Surrogate-model predictions for materials that may not exist (not calculations).

VH2/GaAs(110) contact / ML-r2SCAN with HSE06 band edges (remark: this method failed a lab check) / electron barrier: 0.42 eV
HfPt3 on AlGaN2(0001) / ML-r2SCAN with HSE06 band edges (remark: this method failed a lab check) / electron barrier: 1.96 eV
NbAl3/Ge(111) contact / ML-r2SCAN with HSE06 band edges (remark: this method failed a lab check) / electron barrier: 0.59 eV
Mg2Y/In2AsP(110) contact / ML-r2SCAN with HSE06 band edges (remark: this method failed a lab check) / electron barrier: -0.22 eV
NbTe2/AlN(10-10) contact / ML-r2SCAN with HSE06 band edges (remark: this method failed a lab check) / electron barrier: 2.76 eV
PtIn2/CdZnTe2(110) contact / ML-r2SCAN with HSE06 band edges (remark: this method failed a lab check) / electron barrier: 0.66 eV
Er5Si3/β-Ga2O3(-201) contact / ML-r2SCAN with HSE06 band edges (remark: this method failed a lab check; 4f levels left out) / electron barrier: -0.28 eV
AgZn on diamond(110) / ML-r2SCAN with HSE06 band edges (remark: this method failed a lab check) / electron barrier: 4.06 eV
LaSi on SiGe(110) / ML-r2SCAN with HSE06 band edges (remark: this method failed a lab check) / electron barrier: 0.68 eV
VPt3/ZnS(110) contact / ML-r2SCAN with HSE06 band edges (remark: this method failed a lab check) / electron barrier: 1.50 eV
NbIr3 on CdS(000-1) / ML-r2SCAN with HSE06 band edges (remark: this method failed a lab check) / electron barrier: 0.50 eV
Zr3Cu4Si2/Si(111) contact, with interfacial In / ML-r2SCAN with HSE06 band edges (remark: this method failed a lab check) / electron barrier: 0.36 eV
CoAl on Si(001), with segregated La / ML-r2SCAN with HSE06 band edges (remark: this method failed a lab check) / electron barrier: 0.33 eV
Au3Cu on O-terminated diamond(001) / ML-r2SCAN with HSE06 band edges (remark: this method failed a lab check) / electron barrier: 2.63 eV
MgRh/AlN(10-10) contact / ML-r2SCAN with HSE06 band edges (remark: this method failed a lab check) / electron barrier: 2.99 eV
ScGa2 on InGaP2(001) / ML-r2SCAN with HSE06 band edges (remark: this method failed a lab check) / electron barrier: 0.65 eV
VB2/Ge(110) contact / ML-r2SCAN with HSE06 band edges (remark: this method failed a lab check) / electron barrier: 0.51 eV
CaGe/InGaAs2(110) contact / ML-r2SCAN with HSE06 band edges (remark: this method failed a lab check) / electron barrier: -0.28 eV
V3Pd/SiGe(110) contact / ML-r2SCAN with HSE06 band edges (remark: this method failed a lab check) / electron barrier: 0.63 eV
La3In/AlN(10-10) contact / ML-r2SCAN with HSE06 band edges (remark: this method failed a lab check) / electron barrier: 2.49 eV
CaGe/ZnO(10-10) contact / ML-r2SCAN with HSE06 band edges (remark: this method failed a lab check) / electron barrier: -0.33 eV
Sc2Pt/AlAs(110) contact / ML-r2SCAN with HSE06 band edges (remark: this method failed a lab check) / electron barrier: 0.57 eV
Cu3Se2/InAlAs2(001) contact / ML-r2SCAN with HSE06 band edges (remark: this method failed a lab check) / electron barrier: 0.75 eV
PdTe2 on AlP(001) / ML-r2SCAN with HSE06 band edges (remark: this method failed a lab check) / electron barrier: 0.80 eV